Machine-learning estimates, not calculations

ML-predicted r²SCAN+rVV10 run on Co(100) (Fm-3m) with a Ta2C(0001) (P-3m1) overlayer finished: work per unit area to separate the interface into two free surfaces = 5.3 J m⁻²
ML-predicted r²SCAN+rVV10 run on Nb3Sn(110) (Pm-3n) with an Al(110) (Fm-3m) overlayer finished: work per unit area to separate the interface into two free surfaces = 4.4 J m⁻²
ML-predicted r²SCAN+rVV10 run on Pnma Co2Si(100) on I4/mcm Fe2B(001) finished: work per unit area to separate the interface into two free surfaces = 4.9 J m⁻²
ML-predicted r²SCAN+rVV10 run on TaSb2(10-1) (C2/m) with a TaB(111) (Cmcm) overlayer finished: work per unit area to separate the interface into two free surfaces = 1.9 J m⁻²
ML-predicted r²SCAN+rVV10 run on ZrTe(10-10) (P-6m2) with a NiB(010) (Cmcm) overlayer finished: work per unit area to separate the interface into two free surfaces = 0.8 J m⁻²
ML-predicted r²SCAN+rVV10 run on BeTe(110) (F-43m) with a LaRh2(110) (Fd-3m) overlayer (remark: this method failed a lab check: work of separation) finished: work per unit area to separate the interface into two free surfaces = 1.7 J m⁻²
ML-predicted r²SCAN+rVV10 run on CoAsS(010) (Pca21) with a Pd7Se2(10-1) (P21/c) overlayer (remark: this method failed a lab check: work of separation) finished: work per unit area to separate the interface into two free surfaces = 1.9 J m⁻²
ML-predicted r²SCAN+rVV10 run on I4/mcm Nb5Ge3(211) on Im-3m Li(100) finished: work per unit area to separate the interface into two free surfaces = 1.9 J m⁻²
ML-predicted r²SCAN+rVV10 run on BaMoO3(110) (Pm-3m) with a Pt3Si(10-1) (C2/m) overlayer finished: work per unit area to separate the interface into two free surfaces = 1.7 J m⁻²
ML-predicted r²SCAN+rVV10 run on ZnTiO3(10-14) (R-3) with a GaSb(110) (F-43m) overlayer finished: work per unit area to separate the interface into two free surfaces = 0.5 J m⁻²
ML-predicted r²SCAN+rVV10 run on HfO2(001) (P42/nmc) with a LaSb(100) (Fm-3m) overlayer (remark: this method failed a lab check: work of separation) finished: work per unit area to separate the interface into two free surfaces = 0.9 J m⁻²
ML-predicted r²SCAN+rVV10 run on La(0001) (P63/mmc) with a PtSn2(110) (Fm-3m) overlayer finished: work per unit area to separate the interface into two free surfaces = 2.5 J m⁻²
ML-predicted r²SCAN+rVV10 run on Al2TiO5(010) (Cmcm) with a Pt2Ge3(100) (Pnma) overlayer (remark: this method failed a lab check: work of separation) finished: work per unit area to separate the interface into two free surfaces = 0.9 J m⁻²
ML-predicted r²SCAN+rVV10 run on AgCoO2(0001) (P63/mmc) with a NaBiO3(0001) (R-3) overlayer finished: work per unit area to separate the interface into two free surfaces = 1.6 J m⁻²
ML-predicted r²SCAN+rVV10 run on GaSb(111)B (F-43m) with a TmTl(111) (Pm-3m) overlayer (remark: this method failed a lab check: work of separation) finished: work per unit area to separate the interface into two free surfaces = 2.1 J m⁻²
ML-predicted r²SCAN+rVV10 run on NaLuS2(0001) (R-3m) with a BaO2H2(001) (P21/c) overlayer finished: work per unit area to separate the interface into two free surfaces = 1 J m⁻²
ML-predicted r²SCAN+rVV10 run on YCuS2(100) (Pnma) with a TiAl3(101) (I4/mmm) overlayer (remark: this method failed a lab check: work of separation) finished: work per unit area to separate the interface into two free surfaces = 1.4 J m⁻²
ML-predicted r²SCAN+rVV10 run on TmNiSb(110) (F-43m) with a TiAl3(101) (I4/mmm) overlayer (remark: this method failed a lab check: work of separation) finished: work per unit area to separate the interface into two free surfaces = 2.5 J m⁻²
ML-predicted r²SCAN+rVV10 run on Fm-3m VH2(111) on Pm-3n Mo3Ga(100) finished: work per unit area to separate the interface into two free surfaces = 3.1 J m⁻²
ML-predicted r²SCAN+rVV10 run on NiAl(110) on SiO2(101) (α-cristobalite structure) (remark: this method failed a lab check: a work of adhesion's change between two substrates) finished: reversible work per unit area to separate the interface into two free surfaces = 0.2 J m⁻²
ML-predicted r²SCAN+rVV10 run on Cr(110) bonded to CaSnO3(001) (remark: this method failed a lab check: a work of adhesion's change between two substrates) finished: reversible work per unit area to separate the interface into two free surfaces = 3.2 J m⁻²
ML-predicted r²SCAN+rVV10 run on InGaSb2(100) (P-4m2) [zincblende (110)] with a ZrGe(001) (Pnma) overlayer (remark: this method failed a lab check: work of separation) finished: work per unit area to separate the interface into two free surfaces = 1.2 J m⁻²
ML-predicted r²SCAN+rVV10 run on Pd2Si(0001) (P-62m) with a Be(0001) (P63/mmc) overlayer finished: work per unit area to separate the interface into two free surfaces = 3.1 J m⁻²
ML-predicted r²SCAN+rVV10 run on Fm-3m Al(110) on P63/mmc Co(10-10) finished: work per unit area to separate the interface into two free surfaces = 4.2 J m⁻²
ML-predicted r²SCAN+rVV10 run on NdGa2(0001) (P6/mmm) with a Cu3Al(001) (Pmmn) overlayer finished: work per unit area to separate the interface into two free surfaces = 2.7 J m⁻²
ML-predicted r²SCAN+rVV10 run on Au(110) (Fm-3m) with a Mg(0001) (P63/mmc) overlayer finished: work per unit area to separate the interface into two free surfaces = 2.6 J m⁻²
ML-predicted r²SCAN+rVV10 run on Pm-3n V3Si(100) on Fm-3m Pt(111) finished: work per unit area to separate the interface into two free surfaces = 5.4 J m⁻²
ML-predicted r²SCAN+rVV10 run on NaScO2(0001) (R-3m) with an AgCu2PS4(010) (Pmn21) overlayer finished: work per unit area to separate the interface into two free surfaces = 0.4 J m⁻²
ML-predicted r²SCAN+rVV10 run on Ni3S2(10-11) (R32) with a Zr(0001) (P63/mmc) overlayer finished: work per unit area to separate the interface into two free surfaces = 3.6 J m⁻²
ML-predicted r²SCAN+rVV10 run on MnPt(110) (P4/mmm) with an Ir(111) (Fm-3m) overlayer finished: work per unit area to separate the interface into two free surfaces = 4.6 J m⁻²
ML-predicted r²SCAN+rVV10 run on ZnO(10-10) (P63mc) with a WB(001) (I41/amd) overlayer (remark: this method failed a lab check: work of separation) finished: work per unit area to separate the interface into two free surfaces = 1.8 J m⁻²
ML-predicted r²SCAN+rVV10 run on CaWO4(001) (I41/a) with an AuZn(110) (Pm-3m) overlayer (remark: this method failed a lab check: work of separation) finished: work per unit area to separate the interface into two free surfaces = 0.6 J m⁻²